1. triclinic CdZn2WO6 in P1, #1: ML-r2SCAN meta-GGA B/G ratio 2.60
2. tetragonal Ni4IrZn5 in P4/mmm, #123: ML-r2SCAN meta-GGA B/G ratio 2.60
3. orthorhombic Sc6Al7Co7Pd4 in Immm, #71: ML-r2SCAN meta-GGA B/G ratio 2.01
4. tetragonal PdPt6Zn in P4/mmm, #123: ML-r2SCAN meta-GGA B/G ratio 3.52
5. monoclinic LaNi2Au in C2/m, #12: ML-r2SCAN meta-GGA B/G ratio 3.10
6. orthorhombic Sc3TiBe7 in Cmcm, #63: ML-r2SCAN meta-GGA B/G ratio 1.245
7. tetragonal BaSn4Te5 in I4/mmm, #139: ML-r2SCAN+rVV10 B/G ratio 1.81
8. monoclinic Y4FeNi6P6Ru in Pm, #6: ML-r2SCAN meta-GGA B/G ratio 1.85
9. YOI in C2/m: ML-r2SCAN+rVV10 B/G ratio 1.73
10. Ba5SrIn6 in Immm: ML-r2SCAN meta-GGA B/G ratio 1.66
11. La2NbRh4Ge3 in P-4m2: ML-r2SCAN meta-GGA B/G ratio 3.36
12. tetragonal SrAu4Al4 in I4/m, #87: ML-r2SCAN meta-GGA B/G ratio 2.46
13. Ca4BiNO in Cmcm: ML-r2SCAN+rVV10 B/G ratio 1.39
14. Ti6NbPt5 in Cmmm: ML-r2SCAN meta-GGA B/G ratio 2.47
15. Y3Ag2Au in P4/mmm: ML-r2SCAN meta-GGA B/G ratio 2.50
16. Fe5Si6Ge9O55 in C2/c: ML-r2SCAN+U B/G ratio 1.73
17. tetragonal SrAsIrGe2 in I-4m2, #119: ML-r2SCAN meta-GGA B/G ratio 2.26
18. orthorhombic TiIn2Sn in Cmce, #64: ML-r2SCAN meta-GGA B/G ratio 2.14
19. tetragonal La2TbGa3Si3Ni7 in P4/mmm, #123: ML-r2SCAN meta-GGA B/G ratio 2.51
20. hexagonal Sc3N3Ge2Si in P-62m, #189: ML-r2SCAN meta-GGA B/G ratio 1.71
21. tetragonal ZrScZnCu6Sn in I-4, #82: ML-r2SCAN meta-GGA B/G ratio 2.58
22. tetragonal BaCoGa2Pd in P4/mmm, #123: ML-r2SCAN meta-GGA B/G ratio 2.00
23. trigonal Li10Mg4O9 in P3_112, #151: ML-r2SCAN meta-GGA B/G ratio 1.43
24. hexagonal AlPd3Sn2 in P6/mmm, #191: ML-r2SCAN meta-GGA B/G ratio 2.62
25. tetragonal LaFeAg in I4_1md, #109: ML-r2SCAN meta-GGA B/G ratio 3.62
26. tetragonal PdNiCo2 in P4/mmm, #123: ML-r2SCAN meta-GGA B/G ratio 2.32
27. hexagonal Ti2Mn3Si in P6_3/mmc, #194: ML-r2SCAN meta-GGA B/G ratio 1.043
28. rhombohedral Ti5InSnC2N in R-3m, #166: ML-r2SCAN meta-GGA B/G ratio 1.44
29. tetragonal HfMg3AlSnGe in P4/m, #83: ML-r2SCAN meta-GGA B/G ratio 1.77
30. LaMgAgCu in R3m: ML-r2SCAN meta-GGA B/G ratio 2.57
31. monoclinic Sc8SnAg2 in C2/m, #12: ML-r2SCAN meta-GGA B/G ratio 2.09
32. Sm(OH)2I in Pnma: ML-r2SCAN meta-GGA B/G ratio 1.89